- a-Ge–Sb–Se (60 at.% Ge, 17 at.% Sb and 23 at.% Se): ML-r²SCAN+D3 (remark: a learned potential made the glass) estimated energy gap excluding band tails 1.16 eV
- a-Ga–Si–S (15 at.% Ga, 10 at.% Si and 75 at.% S): ML-r²SCAN+D3 (remark: a learned potential made the glass) estimated energy gap excluding band tails 1.96 eV
- a-Si-La-Sc-O-N (cation ratio Si:La:Sc = 55:37:8, N/(N+O) = 0.14): ML-r²SCAN (remark: a learned potential made the glass) estimated Eg including tail states 3.67 eV
- a-Si-Al-Ti-O-N (cation ratio Si:Al:Ti = 57:33:10, N/(N+O) = 0.2): ML-r²SCAN (remark: a learned potential made the glass) estimated Eg including tail states 2.30 eV